Machine-learning estimates, not calculations

Formula	Functional	Remark	Ideal work of separation [J m-2]
Pm-3m LaZn(110) on Fd-3m LuRh2(110)	ML-predicted r²SCAN+rVV10	-	3.27
cubic HfW<sub>2</sub>(100)/α-Pa(101) interface	ML-predicted r²SCAN+rVV10	-	4.7
tetragonal MoO<sub>2</sub>(100)/trigonal SiO<sub>2</sub>(10-10) interface	ML-predicted r²SCAN+rVV10	this method failed a lab check: work of separation	3.2
I4/m Nb5Se4(110) on P6/mmm LaZn5(11-21)	ML-predicted r²SCAN+rVV10	-	1.52